Estimates, from a fitted model

# ML-estimated band gap [eV]; ML-estimated heat conductivity [W/(m K)]
Ga₂CdMn₉As₆O₂₈ 3.38 2.82
SbS 1.29 1.44
Ge₂Ru 0.36 6.1
KSbP₂O₆ 4.16 2.12
InBi2Se4I 1.09 0.494
Tl₂Nb₃Na₃GeO₁₂ 3.58 0.93
BaCsCO₃F 6.13 0.97
Li₄.₇₄Al₀.₂₆TeO₆ 4.73 2.70
MoTiGd₄S₄O₆ 1.31 1.64
CaFeBr0.3Cl0.7O2 1.91 3.33
Fe₂GaO₆Yb 2.22 5.2
Na₀.₃Li₀.₇ScS₂ 2.91 3.01
Ag₁.₆Cu₁.₄PS₄ 2.41 0.50
CdHoCsS₃ 3.21 1.11
Li0.8K0.2AlO2 7.22 4.73
MnSb₁.₈As₀.₂Se₄ 0.74 1.05
GeS₀.₁Se₀.₉ (Pnma) 1.22 1.43
Tl2PdCl6 1.80 0.85
HfBa₆S₈ 2.77 1.10
CdNiGeMoN₄ 1.36 7.8
Ta₀.₇₅Nb₀.₂₅F₅ 6.29 1.25
NbKS₂O₇ 3.73 1.88
In₃.₂₂Bi₂₂.₇₈S₃₈ 1.13 0.68
Al₀.₂₇Ga₁.₇₃O₃ 5.15 7.9